{"compound": "BaYKTe2S", "space_group": "Cmme, No. 67", "method": "ML-r2SCAN+rVV10", "mean electron mass [electron masses]": 0.5}
{"compound": "K2Sr(SO4)2", "space_group": "R-3m", "method": "ML-r2SCAN", "mean electron mass [electron masses]": 0.5}
{"compound": "Pa2O5H2", "space_group": "Cmmm", "method": "ML-r2SCAN", "mean electron mass [electron masses]": 6}
{"compound": "Li3NbO3", "space_group": "Pmn21", "method": "ML-r2SCAN, without spin-orbit coupling, over all directions", "mean electron mass [electron masses]": 1.7}
{"compound": "Mg7BeCd8Te16", "space_group": "P4/m, No. 83", "method": "ML-r2SCAN+rVV10", "mean electron mass [electron masses]": 0.19}
{"compound": "MgMo3S4", "space_group": "Pbcm", "method": "ML-r2SCAN+rVV10", "mean electron mass [electron masses]": 1.0}
{"compound": "Na6TlCr2SbO12", "space_group": "I2_12_12_1, No. 24", "method": "ML-r2SCAN+U", "mean electron mass [electron masses]": 11}
{"compound": "Ba2Cu4SnTe2Se4", "space_group": "P1", "method": "ML-r2SCAN+rVV10", "mean electron mass [electron masses]": 0.4}